Properties predicted by machine learning.

Task: estimate the ML-r2SCAN+rVV10 with HSE06 band edges result for single-layer MoS2 in contact with In(101) (remark: this method failed a lab check).
Answer: n-type Schottky barrier height 0.2 eV

Task: estimate the ML-r2SCAN+rVV10 with HSE06 band edges result for single-layer BiOBr in contact with Sb(0001) (remark: this method failed a lab check).
Answer: n-type Schottky barrier height -0.2 eV

Task: estimate the ML-r2SCAN+rVV10 with HSE06 band edges result for monolayer Bi2Se3 on Ti2CCl2 (remark: this method failed a lab check).
Answer: n-type Schottky barrier height -0.6 eV

Q: What does ML-r2SCAN+rVV10 with HSE06 band edges give for single-layer SnS2 in contact with Cu(100) (remark: this method failed a lab check)?
A: The n-type Schottky barrier height is 0.5 eV.